Crystal, Space group, Functional, λ × ρ_0 [×10⁻¹⁶ Ω m²]
IrNiFeTi, Pmmm, ML-DFT (r2SCAN), 11.4
ZnIrHf2, P21/m, ML-DFT (r2SCAN), 21.6
Zn9Ga4Zr11, Cmmm, ML-DFT (r2SCAN), 32.7
VHf4C2P, P-6m2, ML-DFT (r2SCAN), 26.8
Ru2Ni4Co7FeV, P3m1, ML-DFT (r2SCAN), 12.8
Au2Fe2MgY, P-3m1, ML-DFT (r2SCAN), 18.1
InZn2Mn5, Pbam, ML-DFT (r2SCAN), 18.9
LaPb2Al, Cmcm, ML-DFT (r2SCAN), 24.1
RbTi3Sb3Pd8, Fm-3m, ML-DFT (r2SCAN), 28.7
RuIr2La2, C2/c, ML-DFT (r2SCAN), 27.2
BiAc5S4, Immm, ML-r2SCAN+rVV10, 20.6
Ga4RhIr, P-43m, ML-DFT (r2SCAN), 9.8
AlFe4Rh5, P4/mmm, ML-DFT (r2SCAN), 17.3
Zn4As3, C2/m, ML-DFT (r2SCAN), 44.7
Cu8Ga2Mg5Y9, F-43m, ML-DFT (r2SCAN), 31.2
CsMgAgGePd, C2/c, ML-DFT (r2SCAN), 29.0
Sc2Ni2La, P4/nmm, ML-DFT (r2SCAN), 15.0
Co3Mn4, P1, ML-DFT (r2SCAN), 29.2
RhO(SO4), C2/c, ML-DFT (r2SCAN), 34.3
Y3Cu4P4O2, I4/mmm, ML-DFT (r2SCAN), 33.1
ZnRh4Sb12, Im-3, ML-DFT (r2SCAN), 37.5
MgMn2Sn, Fm-3m, ML-DFT (r2SCAN), 17.1
La8Sb3P3, C2, ML-r2SCAN+rVV10, 31.8
Pt5La, Cmmm, ML-DFT (r2SCAN), 13.2
InCu5Ge, P4/mmm, ML-DFT (r2SCAN), 8.8
CaSr2Ba8, C2/m, ML-DFT (r2SCAN), 68
Ga5TaCo4, P4/mmm, ML-DFT (r2SCAN), 19.5
Zn3NiGa3Ge2, R3, ML-DFT (r2SCAN), 15.8
Zn6Ba2As3P3, F222, ML-DFT (r2SCAN), 130
SnVTi2, Ama2, ML-DFT (r2SCAN), 26.6
Ni4Te2MoPt7Se14, Imma, ML-DFT (r2SCAN), 51.8
Ni3CuFeAl2UHf4, Cmcm, ML-DFT (r2SCAN), 25.2